bilayer of VAgP2Se6 by ML-r²SCAN+rVV10 (remark: this method failed a lab check) → work of separation 0.263 J/m²
bilayer of BaSb2F12 by ML-r²SCAN+rVV10 (remark: this method failed a lab check) → work of separation 0.284 J/m²
bilayer of TaO2I by ML-r²SCAN+rVV10 (remark: this method failed a lab check) → work of separation 0.275 J/m²
bilayer of CoPS3 by ML-r²SCAN+rVV10 (remark: this method failed a lab check) → work of separation 0.294 J/m²
bilayer of NaBr(H2O)2 by ML-r²SCAN+rVV10 (remark: this method failed a lab check) → work of separation 0.389 J/m²
bilayer of MoS2Cl2 by ML-r²SCAN+rVV10 (remark: this method failed a lab check) → work of separation 0.223 J/m²
bilayer of MnTiI by ML-r²SCAN+rVV10 (remark: this method failed a lab check) → work of separation 0.324 J/m²
bilayer of BiTe3 by ML-r²SCAN+rVV10 (remark: this method failed a lab check) → work of separation 0.373 J/m²